Surrogate-model predictions (not simulated directly)

Compound; Symmetry; Case; Method; Remark; Result
Mn; Im-3m; dilute W solute; ML-r2SCAN meta-GGA; -; E_sol relative to the pure solute element 0.51 eV
In3Ir5S12; C2/c; -; ML-HSE06 hybrid DFT; -; estimated band-gap energy 1.53 eV
La3AuSnS7; P42/m; -; ML-r2SCAN+rVV10; -; shear modulus G 26.4 GPa
Y4Hf2Tc3N8; R-3m; -; ML-r2SCAN meta-GGA; -; bulk modulus 230 GPa
SiO2(001) (α-cristobalite type) with a CuAu(101) overlayer; -; -; ML-r2SCAN+rVV10; this method failed a lab check; ideal work of separation 1.39 J/m²
PdTeO3; P2_1/m; -; ML-r2SCAN+rVV10; without LO-TO splitting; ω_max(Γ) 702 cm-1
P2S2O9; Cc; -; ML-r2SCAN meta-GGA; -; static dielectric constant 6.9
tin(IV) oxide; Pbca; substitutional nitrogen on the tin site (NSn); ML-r2SCAN with HSE06 band edges; further charges may be stable; transition level ε(+1/0) measured from the VBM 1.79 eV
MgZnO (37.5% Mg)/AlGaN (6.25% Al), pseudomorphic on Mg0.3125Zn0.6875O(0001); -; -; ML-HSE06 with spin–orbit coupling; this method failed a lab check; VBM of Mg0.375Zn0.625O relative to Al0.0625Ga0.9375N -0.27 eV
amorphous Te44P23Ge17Sb16; -; -; ML-r2SCAN meta-GGA; a learned potential made the glass; static relative permittivity 34.7
TlGeSe3; P1; -; ML-r2SCAN meta-GGA; -; hole mass 1.19 mₑ
CdPdO3; P-31c; -; ML-r2SCAN+rVV10; -; shear modulus G 50 GPa
In(101)/single-layer α-In2Se3 (tetrahedral In down) contact; -; -; ML-r2SCAN+rVV10 with HSE06 band edges; this method failed a lab check; E_c − E_F at the interface 0.15 eV
lanthanum digermanide; Fd-3m; -; ML-r2SCAN meta-GGA; without LO-TO splitting; ω_max(Γ) 195 cm-1
ZrGeTe4(010) (Cmc2_1) contacted by ErAs(100) (Fm-3m); -; -; ML-r2SCAN+rVV10 with HSE06 band edges; "this method failed a lab check; 4f levels left out"; E_c − E_F at the interface 0.29 eV
K6YS4; P6_3mc; -; ML-r2SCAN+rVV10; -; estimated band-gap energy 0.00 eV
interface between Ir3Ti and a-HfSiO4; -; -; ML-r2SCAN meta-GGA; "a learned potential made the glass; this method failed a lab check"; effective workfunction Φ_eff 4.71 eV
trisilicon tetranitride; P6_3/m; substitutional zirconium on the silicon site (ZrSi); ML-PBE0; further charges may be stable; transition level ε(0/-1) measured from the VBM 4.81 eV
SiSe2(010) (Ibam)/KLuS2(10-11) (R-3m) junction; -; -; ML-r2SCAN+rVV10 with HSE06 band edges; -; VBM of SiSe2 relative to KLuS2 -0.98 eV
ScTaTi14Be4Si10; P4/m; -; ML-r2SCAN meta-GGA; -; Drude plasma energy ħΩ_p 2.55 eV
La2ZrO5; Pnma; (101) surface; an ML model of the study of adsorption in HSE06 (starting from r2SCAN's structures); -; CO adsorption energy (HSE06) -0.47 eV
SrBiO2Br; Cmcm; substitutional tin on the bismuth site (SnBi), in the growth that favours it most; ML-r2SCAN with HSE06 band edges; further charges may be stable; formation energy for E_F in the middle of the band gap 1.00 eV
amorphous Al2O3-doped ZrO2 (6.4 mol% Al2O3); -; -; ML-r2SCAN meta-GGA; a learned potential made the glass; static relative permittivity 22.3
interface between Re3Ta and a-ZrO2; -; -; ML-r2SCAN meta-GGA; a learned potential made the glass; W_sep (unrelaxed) 3.35 J/m²